Rough figures, taken from calculations and perturbed at random

Compound	Space group	System	Theory	Em (3D) [eV]
LiTaO3	R3c	He migration by the interstitial mechanism, rhombohedral, charge 0	approximate r2SCAN meta-GGA	0.77